Estimates for ideal, clean interfaces

* palladium monosilicide (111) (Pnma) grown on Ta5B6(010) (Cmmm): surrogate r²SCAN+rVV10 work per unit area to separate the interface into two free surfaces 3.7 J m⁻²
* P4/mmm NbIr(100) on I-42d CuGaSe2(110): surrogate r²SCAN+rVV10 (remark: this method failed a lab check: work of separation) work per unit area to separate the interface into two free surfaces 2.7 J m⁻²
* MgCu2(100) (Fd-3m) grown on RbLuO2(10-14) (R-3m): surrogate r²SCAN+rVV10 (remark: this method failed a lab check: work of separation) work per unit area to separate the interface into two free surfaces 0.8 J m⁻²
* Zr9S2(001) (I41/amd) grown on titanium monosilicide (210) (Pnma): surrogate r²SCAN+rVV10 work per unit area to separate the interface into two free surfaces 3.2 J m⁻²
* P-62m CaAgAs(10-10) on C2/c SrGa4O7(110): surrogate r²SCAN+rVV10 work per unit area to separate the interface into two free surfaces 1.4 J m⁻²
* yttrium dodecaboride (100) (Fm-3m) grown on molybdenum trioxide (100) (Pnma): surrogate r²SCAN+rVV10 (remark: this method failed a lab check: work of separation) work per unit area to separate the interface into two free surfaces 2.2 J m⁻²
* Cmcm InI(010) on P63mc GaN(11-20): surrogate r²SCAN+rVV10 work per unit area to separate the interface into two free surfaces 0.6 J m⁻²
* I4/mmm TiAl3(001) on Fm-3m Au(110): surrogate r²SCAN+rVV10 work per unit area to separate the interface into two free surfaces 3.1 J m⁻²
* NbIr3(100) (Pm-3m) grown on CuAl(10-1) (C2/m): surrogate r²SCAN+rVV10 work per unit area to separate the interface into two free surfaces 5.4 J m⁻²
* zirconia(110) (Fm-3m) grown on potassium auride oxide (110) (Pm-3m): surrogate r²SCAN+rVV10 work per unit area to separate the interface into two free surfaces 0.7 J m⁻²
* molybdenum dioxide (100) (P42/mnm) grown on thallium bromide (110) (Pm-3m): surrogate r²SCAN+rVV10 (remark: this method failed a lab check: work of separation) work per unit area to separate the interface into two free surfaces 0.3 J m⁻²
* potassium(111) (Im-3m) grown on beryllium(0001) (P63/mmc): surrogate r²SCAN+rVV10 work per unit area to separate the interface into two free surfaces 1.2 J m⁻²
* Pd3Sn(100) (Pm-3m) grown on potassium bromide (100) (Fm-3m): surrogate r²SCAN+rVV10 (remark: this method failed a lab check: work of separation) work per unit area to separate the interface into two free surfaces 0.7 J m⁻²
* molybdenum(110)/ZrO2-terminated barium zirconate (001): surrogate r²SCAN+rVV10 (remark: this method failed a lab check: a work of adhesion's change between two substrates) reversible work per unit area to separate the interface into two free surfaces 1.4 J m⁻²
* hafnium digermanide (001) (Cmcm) grown on silver(100) (Fm-3m): surrogate r²SCAN+rVV10 work per unit area to separate the interface into two free surfaces 1.9 J m⁻²
* Pd3B(010) (Pnma) grown on molybdenum mononitride (11-20) (P63mc): surrogate r²SCAN+rVV10 work per unit area to separate the interface into two free surfaces 3.5 J m⁻²
* La10Si8O3(10-10) (P6/mmm) grown on copper germanium telluride (121) (Imm2): surrogate r²SCAN+rVV10 work per unit area to separate the interface into two free surfaces 1.9 J m⁻²
* molybdenum(110) (Im-3m) grown on Gd2BiO2(101) (I4/mmm): surrogate r²SCAN+rVV10 work per unit area to separate the interface into two free surfaces 2.1 J m⁻²
* rhenium(0001) (P63/mmc) grown on niobium(110) (Im-3m): surrogate r²SCAN+rVV10 work per unit area to separate the interface into two free surfaces 5.2 J m⁻²
* tantalum diantimonide (001) (C2/m) grown on sodium(111) (Im-3m): surrogate r²SCAN+rVV10 work per unit area to separate the interface into two free surfaces 1.5 J m⁻²
* Pnnm Pd2B(101) on P63/mmc Ti(10-11): surrogate r²SCAN+rVV10 work per unit area to separate the interface into two free surfaces 4.4 J m⁻²
* molybdenum monoboride (001) (I41/amd) grown on trinickel silicide (100) (Pm-3m): surrogate r²SCAN+rVV10 work per unit area to separate the interface into two free surfaces 5.6 J m⁻²
* lanthanum hexaboride (111) (Pm-3m) grown on LaPd3(111) (Pm-3m): surrogate r²SCAN+rVV10 work per unit area to separate the interface into two free surfaces 2.8 J m⁻²
* tantalum hemicarbide (01-11) (P-3m1) grown on PtCoO2(0001) (R-3m): surrogate r²SCAN+rVV10 work per unit area to separate the interface into two free surfaces 6 J m⁻²
* iron platinum (101) (P4/mmm) grown on trinickel silicide (110) (Pm-3m): surrogate r²SCAN+rVV10 work per unit area to separate the interface into two free surfaces 3.9 J m⁻²
* Cmcm BaPd(010) on P63/mmc Cd(10-10): surrogate r²SCAN+rVV10 work per unit area to separate the interface into two free surfaces 1.2 J m⁻²
* copper(111)/hafnium disilicide (111): surrogate r²SCAN+rVV10 (remark: this method has passed no lab check, and failed one on pairs that react) reversible work per unit area to separate the interface into two free surfaces 3 J m⁻²
* ruthenium aluminide (110) (Pm-3m) grown on Co2MnSn(100) (Fm-3m): surrogate r²SCAN+rVV10 work per unit area to separate the interface into two free surfaces 4.4 J m⁻²
* palladium diantimonide (111) (Pa-3) grown on OsAl2(101) (I4/mmm): surrogate r²SCAN+rVV10 (remark: this method failed a lab check: work of separation) work per unit area to separate the interface into two free surfaces 2.8 J m⁻²
* IrGe4(10-11) (P3121) grown on potassium lanthanum sulfide (10-14) (R-3m): surrogate r²SCAN+rVV10 (remark: this method failed a lab check: work of separation) work per unit area to separate the interface into two free surfaces 0.7 J m⁻²
* niobium-germanium(110) (Pm-3n) grown on tungsten diselenide (0001) (P63/mmc): surrogate r²SCAN+rVV10 (remark: this method failed a lab check: work of separation) work per unit area to separate the interface into two free surfaces 1.1 J m⁻²
* P4/nmm TmOI(001) on F-43m BP(110): surrogate r²SCAN+rVV10 work per unit area to separate the interface into two free surfaces 0.2 J m⁻²